Estimates, from a fitted model

Columns: ML-estimated average atomic volume [Å³]; ML-estimated formation enthalpy [eV/at.]; ML-estimated Debye temperature [K]
BaRu0.75Os0.25O3 = 13.70 -2.06 331
H3O9Pr2Y3 [P21/c] = 12.12 -3.13 403
Na3LaMn3F12 = 13.49 -3.26 381
Sr5Gd8Co4O21 = 13.72 -3.08 371
AsCaK [P63/mmc] = 31.0 -0.97 260
Co2Si3Se3 [R3] = 16.65 -0.46 435
InO8Se2Ta = 14.09 -1.72 305
B10Cu2H2Na2O19 = 9.77 -2.30 526
CdCeCsS3 = 29.9 -1.73 192
As3FeMoO12Sr = 13.59 -1.86 377
B14Co27Sn3 = 9.61 -0.24 511
Y0.68Ca0.32MnO3 [Pnma] = 11.13 -2.91 556
GdBiO3 = 15.58 -2.51 283
ReCeO4 = 12.82 -2.73 397
FeGdO4Sr = 13.22 -2.94 430
Ag2Mg5O16P4 = 11.32 -2.65 545